Estimates, from a fitted model

For each compound: ML-estimated Debye θ [K]; ML-estimated melting point [K]; ML-estimated volume per atom V₀ [Å³]; ML-estimated compression modulus [GPa]; ML-estimated highest Raman-active frequency [THz]
PbPdBi is 150 748 24.2 70 4.36
AsAuO4 is 201 768 15.01 24.2 26.6
Os0.25Ru0.75 is 519 2615 13.70 344 7.44
Al0.92In0.08N is 844 2417 10.82 197 23.7
NFeGe3 is 376 1024 14.24 122 15.4
MgNi5P (P4/mmm, No. 123) is 425 1432 11.87 161 11.7
In2Rh is 267 1220 19.42 109 6.38
LaSr0.39Ba0.61NiO4 is 365 1786 13.66 122 19.5
PdAl2 (P63/mmc) is 367 1495 16.45 125 9.38
Cr2EuC2 is 412 1848 12.46 132 20.3
PrCd12Ru4 is 225 1181 20.0 92 6.69
ZrAgKSe3 is 187 1205 25.6 35.1 6.85
Mn5Ge2.64P0.36 is 389 1274 13.78 93 11.3
ordered SrS0.75Se0.25 is 303 2365 27.9 53 6.44
SrH is 272 1086 22.5 28.7 18.0
GeTe0.88S0.2 is 209 821 26.2 36.3 6.36